# Properties predicted by machine learning (not first-principles results)

compound & method & remark & result \\
\hline
a-Mg₀.₄₈Y₀.₄₂Si₀.₁O₁.₃₁ & ML-HSE & a learned potential made the glass & predicted electronic band gap taking tail states into account 4.87 eV \\
amorphous Ge38Si13As3Te46 & ML-r2SCAN+D3 & a learned potential made the glass & predicted band gap excluding tail states 1.06 eV \\
amorphous La77As23 oxide & ML-r²SCAN & a learned potential made the glass & predicted electronic band gap taking tail states into account 3.78 eV \\
a-Si₀.₆₉Ta₀.₃₁O₂.₁₅₅ & ML-r²SCAN & a learned potential made the glass & predicted electronic band gap taking tail states into account 4.17 eV \\
a-Al₃₇Ge₂₅S₃₀Te₈ & ML-r2SCAN+D3 & a learned potential made the glass & predicted band gap excluding tail states 1.85 eV \\
a-Al₀.₄₇Ta₀.₃₁La₀.₂₂O₁.₈₁ & ML-r²SCAN & a learned potential made the glass & predicted electronic band gap taking tail states into account 4.05 eV \\
amorphous Sb44Ga10Te24S22 & ML-r2SCAN+D3 & a learned potential made the glass & predicted band gap excluding tail states 1.16 eV \\
a-Ga₇Ge₂₇Si₁₁Te₅₅ & ML-HSE & a learned potential made the glass & predicted band gap excluding tail states 1.41 eV \\
a-Si₀.₆Ti₀.₃₅Y₀.₀₅OxNy (N/(N+O) = 0.2) & ML-HSE & a learned potential made the glass & predicted electronic band gap taking tail states into account 3.30 eV \\
amorphous As9Sb8Te59Se24 & ML-r2SCAN+D3 & a learned potential made the glass & predicted band gap excluding tail states 0.97 eV \\
amorphous As67Mg33 oxynitride with 20% N & ML-r²SCAN & a learned potential made the glass & predicted electronic band gap taking tail states into account 2.78 eV \\
amorphous Si80Mg20 oxynitride with 9% N & ML-r²SCAN & a learned potential made the glass & predicted electronic band gap taking tail states into account 3.94 eV \\
a-Al₀.₄₁La₀.₃₅Si₀.₂₄O₁.₆₂ & ML-r²SCAN & a learned potential made the glass & predicted electronic band gap taking tail states into account 4.32 eV \\
a-As₂₃Se₆₇Te₁₀ & ML-r2SCAN+D3 & a learned potential made the glass & predicted band gap excluding tail states 1.45 eV \\
a-As₁₂Se₇₃Si₁₅ & ML-r2SCAN+D3 & a learned potential made the glass & predicted band gap excluding tail states 1.88 eV \\
amorphous As57Ta26Sc17 oxynitride with 5% N & ML-HSE & a learned potential made the glass & predicted electronic band gap taking tail states into account 4.29 eV \\
a-Si₀.₆₃Ta₀.₃₇O₂.₁₈₅ & ML-r²SCAN & a learned potential made the glass & predicted electronic band gap taking tail states into account 4.11 eV \\
a-Si₀.₆₄Ti₀.₂Y₀.₁₆OxNy (N/(N+O) = 0.19) & ML-r²SCAN & a learned potential made the glass & predicted electronic band gap taking tail states into account 2.42 eV \\
a-Ge₂₁Sb₈Te₇₁ & ML-HSE & a learned potential made the glass & predicted band gap excluding tail states 1.20 eV \\
a-Si₀.₇₇Al₀.₁₆La₀.₀₇OxNy (N/(N+O) = 0.35) & ML-HSE & a learned potential made the glass & predicted electronic band gap taking tail states into account 4.48 eV \\
a-As₁₁Sb₂₂Se₆₇ & ML-HSE & a learned potential made the glass & predicted band gap excluding tail states 1.65 eV \\
a-Si₀.₆₁Ta₀.₃₄Mg₀.₀₅O₂.₁₂ & ML-HSE & a learned potential made the glass & predicted electronic band gap taking tail states into account 5.03 eV \\
a-Ga₆₉Sb₄Se₁₂Ta₁₅ & ML-r2SCAN+D3 & a learned potential made the glass & predicted band gap excluding tail states 1.98 eV \\
a-As₇S₇₅Si₁₈ & ML-HSE & a learned potential made the glass & predicted band gap excluding tail states 3.39 eV \\